HgAgAsN3 (space group C2/m, no. 12)
functional: ML-r2SCAN
effective mass of electrons: 0.44 m_0

Na2Sr3Cd2Co5O17 (space group P-1, no. 2)
functional: ML-r2SCAN+U
effective mass of electrons: 7.0 m_0

Y16Al15CrO48 (space group P-1, no. 2)
functional: ML-r2SCAN
effective mass of electrons: 10.8 m_0

Nd5O4(TeO3)2Cl3 (space group C2/m, no. 12)
functional: ML-r2SCAN
effective mass of electrons: 1.35 m_0

Ga5O7(OH) (space group P-1, no. 2)
functional: ML-r2SCAN
effective mass of electrons: 0.30 m_0

CeMnAsO (space group P4/nmm, no. 129)
functional: ML-r2SCAN
effective mass of electrons: 4.6 m_0

HfOSe (space group P4/nmm, no. 129)
functional: ML-r2SCAN
effective mass of electrons: 0.53 m_0

Na3SrLiEuTiF14 (space group Pc, no. 7)
functional: ML-r2SCAN
effective mass of electrons: 31 m_0

Te5Se6O9 (space group Pmmn)
functional: ML-r2SCAN
effective mass of electrons: 0.67 m_0

RbKMg2Sb2 (space group P4mm, no. 99)
functional: ML-r2SCAN+rVV10
effective mass of electrons: 0.261 m_0

C6H10Mg2O12S2 (space group P21/m)
functional: ML-r2SCAN+rVV10
effective mass of electrons: 5.2 m_0

Y3AgSiSe7 (space group P21/c, no. 14)
functional: ML-r2SCAN
effective mass of electrons: 0.94 m_0